| Compound | Symmetry | Functional | Shear modulus [GPa] |
|---|---|---|---|
| ZrRuSe | F-43m | ML-r2SCAN+rVV10 | 58 |
| Cu3TiNb3O11 | R-3c | ML-r2SCAN+U | 49 |
| ThHfN2Te | I-4m2 | ML-r2SCAN meta-GGA | 44 |
| TiV8Mo3 | P3m1 | ML-r2SCAN meta-GGA | 71 |
| FeZr2LiAsC3 | R-3m | ML-r2SCAN meta-GGA | 86 |
| Ta4TiZn2Sn2 | P4/mmm | ML-DFT (PBEsol) | 53 |
| Zr3AuGe2 | P-3m1 | ML-r2SCAN meta-GGA | 44 |
| Fe2CoHo3 | Cmmm | ML-r2SCAN meta-GGA | 36 |